# Output of a DFT surrogate for real and hypothetical materials

ML-HSE06 + SOC run on junction between InGaAs (In content 18.75%) and Ge, pseudomorphic on Si0.25Ge0.75(001) (remark: this method failed a lab check) finished: VBO (first layer relative to the second layer) = -0.46 eV
ML-r2SCAN meta-GGA run on Sr4Ca3As4Ru2Pt2 (space group C2/m) finished: estimated energy gap = 0.00 eV
ML-r²SCAN+rVV10 run on O2P (space group I4/mmm) finished: estimated energy gap = 3.80 eV
ML-r2SCAN meta-GGA run on (01-15) TiNb3As2N surface (space group R-3m) finished: r2SCAN-calculated nitrogen adsorption energy ΔE_N = -1.94 eV